amorphous Al2O3 with a largely disordered LuV overlayer by ML-r²SCAN (remark: a learned potential made the glass) => work per unit area to separate the interface without relaxation 4.3 J/m2
amorphous Al2O3 with a Pt3V overlayer by ML-r²SCAN (remark: a learned potential made the glass) => work per unit area to separate the interface without relaxation 1.6 J/m2
amorphous HfO2 with a Re3La overlayer by ML-r²SCAN (remark: a learned potential made the glass) => work per unit area to separate the interface without relaxation 2.8 J/m2
amorphous SiO2 with a PtAg overlayer by ML-r²SCAN (remark: a learned potential made the glass) => work per unit area to separate the interface without relaxation 0.3 J/m2
amorphous ZrO2 with a crystalline AgLu overlayer, with 7 O/nm² at the interface by ML-r²SCAN (remark: a learned potential made the glass) => work per unit area to separate the interface without relaxation 4.6 J/m2
TaW on amorphous Al2O3 by ML-r²SCAN (remark: a learned potential made the glass) => work per unit area to separate the interface without relaxation 2.9 J/m2
Zr3Ba on amorphous HfO2 by ML-r²SCAN (remark: a learned potential made the glass) => work per unit area to separate the interface without relaxation 2.5 J/m2
amorphous ZrO2 with a crystalline ZrAlN2 overlayer by ML-r²SCAN (remark: a learned potential made the glass) => work per unit area to separate the interface without relaxation 3.3 J/m2
amorphous Al2O3 with a crystalline W3TaC4 overlayer, with 2 O/nm² at the interface by ML-r²SCAN (remark: a learned potential made the glass) => work per unit area to separate the interface without relaxation 2.5 J/m2
amorphous Al2O3 with a crystalline Cd3Al overlayer, with 2 O/nm² at the interface by ML-r²SCAN (remark: a learned potential made the glass) => work per unit area to separate the interface without relaxation 2.1 J/m2
amorphous Al2O3 with a ZrPt overlayer by ML-r²SCAN (remark: a learned potential made the glass) => work per unit area to separate the interface without relaxation 2.9 J/m2
amorphous ZrO2 with a crystalline Ti3Nb overlayer by ML-r²SCAN (remark: a learned potential made the glass) => work per unit area to separate the interface without relaxation 4.7 J/m2